# Estimates from a network trained on simulations for known or invented materials

1. In0.5Al0.5As0.9375P0.0625/AlP on GaAs(001): ML-HSE06 + spin-orbit coupling (remark: this method failed a lab check) Ev(first layer) - Ev(second layer) 0.76 eV